- AgMg3PdInO4(PO4)2 (space group C2/c), (10-1) surface: ML-r2SCAN+rVV10 surface energy σ 1.15 J m-2
- ORa6Y5 (space group R-3c), (10-11) face: ML-r2SCAN meta-GGA surface energy σ 0.41 J m-2